Q: What does ML-r²SCAN+rVV10 give for orthorhombic RbBaTaS4 (space group Pnma, #62)?
A: The vibrational contribution to the free energy at 298 K is -36 meV atom⁻¹.

Task: estimate the ML-r²SCAN result for copper metaborate CuB2O4.
Answer: vibrational contribution to the free energy at 298 K 104 meV atom⁻¹

Q: What does ML-r²SCAN give for Mo3Ni3C (space group Fd-3m)?
A: The vibrational contribution to the free energy at 298 K is 6 meV atom⁻¹.

Q: What does ML-r²SCAN give for La3FeAlS7 (space group P63)?
A: The vibrational contribution to the free energy at 298 K is -13 meV atom⁻¹.

Q: What does ML-r²SCAN give for rhombohedral ordered Ba0.75Sr0.25SnC (space group R3m, #160)?
A: The vibrational contribution to the free energy at 298 K is -18 meV atom⁻¹.

Q: What does ML-r²SCAN+U give for orthorhombic BeTi2O5 (space group Cmcm, #63)?
A: The vibrational contribution to the free energy at 298 K is 65 meV atom⁻¹.

Q: What does ML-r²SCAN give for LuTaO4 (space group Cmcm)?
A: The vibrational contribution to the free energy at 298 K is 34 meV atom⁻¹.

Task: estimate the ML-r²SCAN result for triclinic IrSi5P3 (space group P1, #1).
Answer: vibrational contribution to the free energy at 298 K 35 meV atom⁻¹

Task: estimate the ML-r²SCAN result for Li2Y15Cd2 (space group Pbam).
Answer: vibrational contribution to the free energy at 298 K -49 meV atom⁻¹

Q: What does ML-r²SCAN give for CuNb2O5 (space group Cmcm)?
A: The vibrational contribution to the free energy at 298 K is 32 meV atom⁻¹.

Task: estimate the ML-r²SCAN result for triclinic Rb2GaAs3 (space group P-1, #2).
Answer: vibrational contribution to the free energy at 298 K -55 meV atom⁻¹

Q: What does ML-r²SCAN give for AgSbW2O8 (space group C2/c)?
A: The vibrational contribution to the free energy at 298 K is 31 meV atom⁻¹.

Task: estimate the ML-r²SCAN+rVV10 result for cubic Th6SnAs2C8 (space group I-43d, #220).
Answer: vibrational contribution to the free energy at 298 K 18 meV atom⁻¹

Q: What does ML-r²SCAN give for tetragonal Sc2MoO6 (space group P4_2/mnm, #136)?
A: The vibrational contribution to the free energy at 298 K is 46 meV atom⁻¹.

Q: What does ML-r²SCAN+rVV10 give for monoclinic Ge2Cl3KS3 (space group P2_1/c, #14)?
A: The vibrational contribution to the free energy at 298 K is -23 meV atom⁻¹.

Task: estimate the ML-r²SCAN+rVV10 result for monoclinic Rb2Sr3Cu2Sb2S10 (space group C2/m, #12).
Answer: vibrational contribution to the free energy at 298 K -31 meV atom⁻¹